# Output of a DFT surrogate for known or invented materials

Within ML-r2SCAN, Mg3Sb13TiTm15 (C222, #21) is found to have a CIELAB lightness of 68.0.
CMn6NSn2 (P4/mmm, #123) was studied in ML-r2SCAN, where its CIELAB lightness equals 75.5.
InTh4Zn3 (I4/mmm, #139) was studied in ML-r2SCAN, where its CIELAB lightness equals 84.4.
Mg3MnZn4 (P4/mmm, #123) was studied in ML-r2SCAN, where its CIELAB lightness equals 89.3.
Ti4NbAl (Cmcm) was studied in ML-r2SCAN, where its CIELAB lightness equals 80.1.
Ca2InSbP (P21/m) was studied in ML-r2SCAN+rVV10, where its CIELAB lightness equals 69.0.
Ag3La6Nb4Pd6Pt3W8 (I-4m2, #119) was studied in ML-r2SCAN, where its CIELAB lightness equals 78.4.
Within ML-r2SCAN, B4BiSb (Amm2, #38) is found to have a CIELAB lightness of 71.1.
NiTa5Yb6 (Immm, #71) was studied in ML-r2SCAN, where its CIELAB lightness equals 79.1.
GeNi3 (Imm2, #44) was studied in ML-r2SCAN, where its CIELAB lightness equals 80.3.
B2OsSrY (P-4m2, #115) was studied in ML-r2SCAN+rVV10, where its CIELAB lightness equals 66.0.
BIrNi2Zn (P4/mmm, #123) was studied in ML-r2SCAN, where its CIELAB lightness equals 81.1.
Within ML-r2SCAN, Ni2O7Sr3 (I4/mmm, #139) is found to have a CIELAB lightness of 60.3.
Within ML-r2SCAN, Al2C2Cu3Ti (P21/m, #11) is found to have a CIELAB lightness of 76.2.
Within ML-r2SCAN, GePt5 (Cmmm, #65) is found to have a CIELAB lightness of 83.8.
Within ML-r2SCAN+rVV10, Ca6Cd2Ir2N2S (Cmmm, #65) is found to have a CIELAB lightness of 71.8.
NiCu2Ti (Fm-3m) was studied in ML-r2SCAN, where its CIELAB lightness equals 76.9.
Ba24In7GaPt16 (Imm2) was studied in ML-r2SCAN, where its CIELAB lightness equals 71.4.
Within ML-r2SCAN, AsAu7Se2 (P-4m2, #115) is found to have a CIELAB lightness of 72.1.
CHf2ZnZr (Imm2, #44) was studied in ML-r2SCAN, where its CIELAB lightness equals 74.1.
Ba2CaGa3Pt4 (P-4m2, #115) was studied in ML-r2SCAN, where its CIELAB lightness equals 74.4.
Al17Cu2Ru3Sc13 (R-3m, #166) was studied in ML-r2SCAN, where its CIELAB lightness equals 78.3.
Within ML-r2SCAN, Au4CaMgRh2 (R-3m, #166) is found to have a CIELAB lightness of 80.1.
Ru4U2Y3 (C2/m, #12) was studied in ML-r2SCAN, where its CIELAB lightness equals 79.2.
CuPdZn4 (C2/m, #12) was studied in ML-r2SCAN, where its CIELAB lightness equals 84.2.
AuInMgPd (Cmmm, #65) was studied in ML-r2SCAN, where its CIELAB lightness equals 82.2.
Ca4Ru (Ibam, #72) was studied in ML-r2SCAN+rVV10, where its CIELAB lightness equals 78.7.
Within ML-r2SCAN, Zr2Au3C4 (P63/mmc) is found to have a CIELAB lightness of 72.6.
GeTa4 (P1, #1) was studied in ML-r2SCAN, where its CIELAB lightness equals 78.9.
Ba3InO9Se2 (P-3m1, #164) was studied in ML-r2SCAN, where its CIELAB lightness equals 44.9.
Al2Rh2Sr (I4/mmm, #139) was studied in ML-r2SCAN, where its CIELAB lightness equals 80.7.
CeNi5 (P6/mmm, #191) was studied in ML-r2SCAN, where its CIELAB lightness equals 83.8.